Estimated by a model fitted to DFT

## Co (100) [Fm-3m] on top of Pd$_3$P$_2$S$_8$ (0001) [P-3m1]
ML-estimated r2SCAN+rVV10 results
remark: this method failed a lab check: work of separation
work of interfacial separation: 1 J/m^2

## TaN (100) [Fm-3m] on top of CaAg (111) [Cmcm]
ML-estimated r2SCAN+rVV10 results
work of interfacial separation: 1.6 J/m^2

## Ta (110)–TiSi (110) (FeB structure) interface
ML-estimated r2SCAN+rVV10 results
remark: this method has passed no lab check, and failed one on pairs that react
work of separation (WoS): 3.6 J/m^2

## TiSe (10-10) [P6$_3$/mmc] on top of Ba$_3$SnO (100) [Pm-3m]
ML-estimated r2SCAN+rVV10 results
work of interfacial separation: 1.1 J/m^2

## P21/m Ir4Si5(100) on Fm-3m PbF2(111)
ML-estimated r2SCAN+rVV10 results
remark: this method failed a lab check: work of separation
work of interfacial separation: 0.9 J/m^2

## La (111)–Y$_2$Si$_2$O$_7$ (111) (thortveitite structure) interface
ML-estimated r2SCAN+rVV10 results
remark: this method failed a lab check: a work of adhesion's change between two substrates
work of separation (WoS): 1.3 J/m^2

## Ti (0001) [P6$_3$/mmc] on top of YNi$_2$ (110) [Fd-3m]
ML-estimated r2SCAN+rVV10 results
work of interfacial separation: 4.3 J/m^2

## PdHg (110) [P4/mmm] on top of Nb$_3$Si (100) [P4$_2$/n]
ML-estimated r2SCAN+rVV10 results
work of interfacial separation: 2.9 J/m^2

## Fm-3m Au(100) on Pm-3m AuZn(100)
ML-estimated r2SCAN+rVV10 results
work of interfacial separation: 2.7 J/m^2

## NaBr (100) [Fm-3m] on top of Ba$_2$ZnO$_3$ (001) [C2/c]
ML-estimated r2SCAN+rVV10 results
work of interfacial separation: 0.5 J/m^2

## Fm-3m TaN(100) on R-3m KErTe2(10-14)
ML-estimated r2SCAN+rVV10 results
remark: this method failed a lab check: work of separation
work of interfacial separation: 1 J/m^2

## YSi$_2$ (10-11) [P6/mmm] on top of AlN (11-20) [P6$_3$mc]
ML-estimated r2SCAN+rVV10 results
remark: this method failed a lab check: work of separation
work of interfacial separation: 1.5 J/m^2

## PrPt$_2$ (110) [Fd-3m] on top of LaH$_2$ (110) [Fm-3m]
ML-estimated r2SCAN+rVV10 results
work of interfacial separation: 2.3 J/m^2

## ScPt (111) [Pm-3m] on top of HfIr$_3$ (110) [Pm-3m]
ML-estimated r2SCAN+rVV10 results
work of interfacial separation: 4.8 J/m^2

## WC (10-10) [P-6m2] on top of Bi$_2$Ir$_2$O$_7$ (100) [Fd-3m]
ML-estimated r2SCAN+rVV10 results
work of interfacial separation: 1.6 J/m^2

## TmIn$_3$ (111) [Pm-3m] on top of Sn (101) [I4$_1$/amd]
ML-estimated r2SCAN+rVV10 results
work of interfacial separation: 1.4 J/m^2